# Values estimated by a neural network

According to ML-r²SCAN, barium hafnium nitride (BaHfN2) (Cmce, No. 64) has a high-frequency dielectric constant ε∞ (r2SCAN) of 6.17. According to ML-HSE, the (100) surface of MgF2 (P42/mnm) (from the bulk band edges) has an ionization energy of 11.34 eV. At the ML-r²SCAN level, cobalt platinum telluride (Co3PtTe8) (C2/m, No. 12) shows a predicted band gap Eg of 0.00 eV. According to ML-r²SCAN+rVV10 with HSE06 band edges, the scandium(10-10)/tungsten diselenide monolayer contact (remark: this method failed a lab check) has an electron Schottky barrier of 0.85 eV. At the ML-r²SCAN+rVV10 level, C8H8Cl2CuN4Ga8 (C2/c, No. 15) shows a G-modulus of 12.0 GPa. According to ML-r²SCAN+U, Ca3Zr2TiO9 (P-1) (at 300 K) has an isotopically pure lattice thermal conductivity of 3.3 W m-1 K-1. At the ML-r²SCAN level, potassium vanadium niobium oxide (K4V3NbO12) (C2/c, No. 15) shows a predicted band gap Eg of 3.44 eV. At the ML-r²SCAN level, glassy Se0.66As0.17Sn0.1In0.07 (remark: a learned potential made the glass) shows a low-frequency dielectric constant of 14.0. According to ML-r²SCAN, HgMoO4 (P-1) (at 300 K) has an isotopically pure lattice thermal conductivity of 1.40 W m-1 K-1. According to an ML model of the study of adsorption in HSE06+D4 (starting from r²SCAN's structures), the (110) surface of cobalt aluminum selenide (CoAlSe2) (I-42d, No. 122) has an adsorption energy ΔE_O calculated with HSE06+D4 of 0.70 eV. At the ML-r²SCAN+rVV10 level, PaTl2I2Se4 (C2/m, No. 12) shows a predicted band gap Eg of 0.74 eV. At the ML-r²SCAN level, gallium zirconium tantalum oxide (GaZrTaO6) (P321, No. 150) shows a formation energy from the elements of -3.01 eV atom⁻¹. At the ML-r²SCAN+rVV10 level, a bilayer of CrGeTe3 (remark: this method failed a lab check) shows a W_sep of 0.286 J m-2. At the ML model of a learned potential level, glassy silicon lanthanum titanium oxynitride (Si0.86La0.08Ti0.06O0.98N0.653) shows a mass density of 3.04 g/cm^3. According to ML-r²SCAN, Sn3MgLa2Ba2O12 (P1, No. 1) has a κL (avg., isotopically pure, 300 K, r2SCAN-BTE) of 3.4 W m-1 K-1. According to ML-HSE06 + SOC, the magnesium selenide/SiGe (Ge content 96.875%) heterojunction, pseudomorphic on Si(001) (remark: this method failed a lab check) has a VBO (MgSe − Si0.03125Ge0.96875) of -2.16 eV. At the ML-r²SCAN level, the (11-20) surface of titanium oxide (Ti53O) (R3m, No. 160) shows an electron work function of 3.50 eV. According to ML-r²SCAN, the interchange of one Ga atom and one La atom in lanthanum gallium phosphide (LaGa3P4) (P-43m, No. 215) (charge: 0) has a defect formation energy E_form of a closely spaced antisite pair of 1.96 eV. According to ML-r²SCAN, the (100) surface of CdBa2SeO6 (Fm-3m, No. 225) (from the bulk band edges) has an ionization energy of 4.23 eV. According to ML-r²SCAN+rVV10, Th24Si5B35Pt8 (P4_2/nnm, No. 134) has a formation energy from the elements of -0.80 eV atom⁻¹. According to ML-r²SCAN+rVV10, glassy Te0.42As0.36Ge0.22 (remark: a learned potential made the glass) has a ΔE_form of 0.09 eV atom⁻¹. At the ML-r²SCAN+rVV10 level, a trigonal SrMg2Sb2(0001)/rutile iridium oxide (101) stack (remark: this method failed a lab check) shows an ideal work of separation of 2.04 J m-2. At the ML-HSE06 + SOC level, the aluminum antimonide/InAlP (In content 87.5%) heterojunction, pseudomorphic on GaSb(001) (remark: this method failed a lab check) shows a VBO (AlSb − In0.875Al0.125P) of 0.46 eV. At the ML-HSE06 + SOC level, In0.125Ga0.875As0.125Sb0.875/Zn0.0625Cd0.9375Se on InP(001) (remark: this method failed a lab check) shows a VBO (In0.125Ga0.875As0.125Sb0.875 − Zn0.0625Cd0.9375Se) of 1.52 eV. At the ML-r²SCAN level, Pt in Rh at 750 K shows a Gibbs free energy of grain boundary segregation of -0.22 eV. According to ML-r²SCAN, the (01-13) surface of Ce4Cu3Al2 intermetallic (P-3m1, No. 164) has a γ_surf of 1.09 J m-2. According to ML-HSE, substitutional Li on the Al site (Li_{Al}) in silver mercury aluminum telluride (AgHg2AlTe4) (I-4, No. 82) (remark: further charges may be stable) has an acceptor ionization energy (0/-) of 0.09 eV. According to ML-HSE, substitutional N on the Te site (N_{Te}) in barium hafnium telluride (Ba2HfTe4) (P2_1/m, No. 11) (remark: further charges may be stable) has an acceptor ionization energy (0/-) of 0.41 eV. At the ML-r²SCAN+D3 level, glassy S0.7As0.17Te0.13 (remark: a learned potential made the glass) shows an energy of formation per atom of 0.03 eV atom⁻¹. At the ML-r²SCAN level, platinum magnesium silicide (Pt2Mg2Si) (P-3m1, No. 164) shows a bulk elastic modulus of 127 GPa. At the ML-r²SCAN+rVV10 level, a cubic V3Sb(110)/cubic LaPd3(100) stack (remark: this method failed a lab check) shows an ideal work of separation of 4.90 J m-2. At the ML-r²SCAN level, amorphous Al34C34Zr32 oxide (remark: a learned potential made the glass) shows a low-frequency dielectric constant of 11.1.